These notes report only estimates from a machine-learned model of what the named methods would give, not calculations or measurements. Some random noise has been added.

Result for the ScNi2Ga/Si (110) heterointerface hosting one nitrogen atom in an interstitial position (remark: an idealized interface), ML-predicted r2SCAN meta-GGA level, segregation energy (dopant energy at the best interface site minus that inside the semiconductor): -2.75 eV.
For a single beryllium atom replacing Si at the interface of ZrGe on Si (001) (remark: an idealized interface), ML-predicted r2SCAN meta-GGA gives the segregation energy (energy change on moving the dopant from inside the semiconductor to its most stable interface site) as -2.7 eV.
Our ML-predicted r2SCAN meta-GGA estimate of the segregation energy (minimum dopant energy over interface sites minus its energy within the semiconductor) for the Y3Si5 (AlB2 type with ordered vacancies)/Ge (111) interface with the sulfur interstitial (remark: an idealized interface) is -2.9 eV.
In this work, the segregation energy for an interstitial vanadium atom at the plane of contact between Mo3Ga and Si (111) (remark: an idealized interface) at the ML-predicted r2SCAN meta-GGA level is -2.1 eV.
With exchange and correlation described by ML-predicted r2SCAN meta-GGA, the interfacial segregation energy (energy at the preferred interface site, taking the semiconductor interior as zero) for one tungsten atom in an interstitial position sitting between the Na film and the Ge (111) surface (remark: an idealized interface) is about -2.1 eV.
